Estimated by a model fitted to DFT

wurtzite GaN [P63mc], interstitial C beside Sc substituting for Ga
functional: ML-HSE06
remark: shallow levels aren't counted
(+1/0) level measured from the valence band maximum: 1.79 eV

m-ZrO2, Lu on Zr's site next to Sb on Zr's site
functional: ML-HSE06
remark: shallow levels aren't counted
+1/0 level, VBM-referenced: 0.4 eV

polar orthorhombic HfO2, Lu occupying one Hf site in the first coordination shell of Mo on the Hf sublattice
functional: ML-HSE06
remark: shallow levels aren't counted
E(-1/-2) − E_VBM: 4.69 eV

wurtzite AlN, nearest-neighbour pair of the V_N defect and interstitial Be
functional: estimated HSE06
remark: shallow levels aren't counted
E(+1/0) − E_VBM: 3.98 eV